{"formula": "In0.75Ga0.25As0.75P0.25/In0.1875Al0.8125As0.75Sb0.25 heterojunction, pseudomorphic on InP(001)", "xc": "ML-HSE06+SOC", "predicted energy gap of In0.1875Al0.8125As0.75Sb0.25 [eV]": 1.66}
{"formula": "InxGa1−xSb (x = 0.0625)/gallium antimonide heterojunction, pseudomorphic on InAs(110)", "xc": "ML-HSE06+SOC", "predicted energy gap of GaSb [eV]": 0.610}
{"formula": "In0.5625Ga0.4375As0.0625P0.9375/Al0.3125Ga0.6875As0.0625P0.9375 on In0.875Ga0.125As(001)", "xc": "ML-HSE06+SOC", "predicted energy gap of Al0.3125Ga0.6875As0.0625P0.9375 [eV]": 0.610}
{"formula": "Si1−xGex (x = 0.875)/ZnxCd1−xSe (x = 0.75) heterojunction, pseudomorphic on Si(001)", "xc": "ML-HSE06+SOC", "predicted energy gap of Zn0.75Cd0.25Se [eV]": 1.64}
{"formula": "InxGa1−xAs (x = 0.3125)/zinc selenide heterojunction, pseudomorphic on GaAs(001)", "xc": "ML-HSE06+SOC", "predicted energy gap of ZnSe [eV]": 2.33}
{"formula": "InAs0.8125P0.1875/In0.6875Al0.3125As0.6875P0.3125 on Ge(110)", "xc": "ML-HSE06+SOC", "predicted energy gap of In0.6875Al0.3125As0.6875P0.3125 [eV]": 1.25}
{"formula": "indium arsenide/InxAl1−xAs (x = 0.5) heterojunction, pseudomorphic on InAs(110)", "xc": "ML-HSE06+SOC", "predicted energy gap of In0.5Al0.5As [eV]": 0.87}
{"formula": "Al0.125Ga0.875As/In0.5625Al0.4375P on In0.8125Al0.1875As(001)", "xc": "ML-HSE06+SOC", "predicted energy gap of In0.5625Al0.4375P [eV]": 1.60}
{"formula": "Al0.3125Ga0.6875As0.6875P0.3125/InAs1−xPx (x = 0.8125) heterojunction, pseudomorphic on InAs(001)", "xc": "ML-HSE06+SOC", "predicted energy gap of InAs0.1875P0.8125 [eV]": 0.86}
{"formula": "InxGa1−xAs (x = 0.5625)/In0.75Al0.25As0.5625P0.4375 heterojunction, pseudomorphic on InP(001)", "xc": "ML-HSE06+SOC", "predicted energy gap of In0.75Al0.25As0.5625P0.4375 [eV]": 1.30}
{"formula": "In0.125Al0.8125Ga0.0625N/InxAl1−xN (x = 0.1875) heterojunction, pseudomorphic on GaN(0001)", "xc": "ML-HSE06+SOC", "predicted energy gap of In0.1875Al0.8125N [eV]": 3.82}
{"formula": "Al0.9375Ga0.0625As0.875P0.125/Ge on Si(110)", "xc": "ML-HSE06+SOC", "predicted energy gap of Ge [eV]": 0.388}
{"formula": "InxAl1−xP (x = 0.1875)/GaAs1−xPx (x = 0.75) heterojunction, pseudomorphic on GaAs(001)", "xc": "ML-HSE06+SOC", "predicted energy gap of GaAs0.25P0.75 [eV]": 1.63}
{"formula": "In0.0625Al0.875Ga0.0625As/In0.875Ga0.125As0.125P0.875 heterojunction, pseudomorphic on InP(001)", "xc": "ML-HSE06+SOC", "predicted energy gap of In0.875Ga0.125As0.125P0.875 [eV]": 1.23}
{"formula": "InxGa1−xSb (x = 0.5625)/In0.1875Al0.8125As0.25Sb0.75 heterojunction, pseudomorphic on In0.875Al0.125As(001)", "xc": "ML-HSE06+SOC", "predicted energy gap of In0.1875Al0.8125As0.25Sb0.75 [eV]": 1.42}
{"formula": "GaAs1−xSbx (x = 0.4375)/InxGa1−xAs (x = 0.4375) heterojunction, pseudomorphic on GaAs(001)", "xc": "ML-HSE06+SOC", "predicted energy gap of In0.4375Ga0.5625As [eV]": 0.79}
{"formula": "indium antimonide/InxAl1−xSb (x = 0.875) heterojunction, pseudomorphic on GaSb(001)", "xc": "ML-HSE06+SOC", "predicted energy gap of In0.875Al0.125Sb [eV]": 0.356}
{"formula": "InxGa1−xAs (x = 0.5625)/InxAl1−xAs (x = 0.1875) heterojunction, pseudomorphic on GaAs(001)", "xc": "ML-HSE06+SOC", "predicted energy gap of In0.1875Al0.8125As [eV]": 1.83}
{"formula": "GaP1−xSbx (x = 0.6875)/In0.6875Al0.3125As0.375P0.625 heterojunction, pseudomorphic on InP(001)", "xc": "ML-HSE06+SOC", "predicted energy gap of In0.6875Al0.3125As0.375P0.625 [eV]": 1.57}
{"formula": "ZnS1−xTex (x = 0.75)/In0.125Al0.875As0.4375P0.5625 heterojunction, pseudomorphic on In0.5Ga0.5P(001)", "xc": "ML-HSE06+SOC", "predicted energy gap of In0.125Al0.875As0.4375P0.5625 [eV]": 1.99}
{"formula": "Zn0.875Cd0.125S0.625Te0.375/GaAs1−xPx (x = 0.4375) heterojunction, pseudomorphic on GaAs(001)", "xc": "ML-HSE06+SOC", "predicted energy gap of GaAs0.5625P0.4375 [eV]": 1.70}
{"formula": "GaAs1−xPx (x = 0.3125)/InxAl1−xP (x = 0.125) heterojunction, pseudomorphic on ZnS0.8125Se0.1875(110)", "xc": "ML-HSE06+SOC", "predicted energy gap of In0.125Al0.875P [eV]": 2.01}
{"formula": "gallium antimonide/In0.1875Al0.8125As0.4375Sb0.5625 heterojunction, pseudomorphic on In0.875Ga0.125As(001)", "xc": "ML-HSE06+SOC", "predicted energy gap of In0.1875Al0.8125As0.4375Sb0.5625 [eV]": 1.54}
{"formula": "AlxGa1−xSb (x = 0.6875)/GaAs1−xPx (x = 0.125) heterojunction, pseudomorphic on In0.125Ga0.875Sb(001)", "xc": "ML-HSE06+SOC", "predicted energy gap of GaAs0.875P0.125 [eV]": 0.214}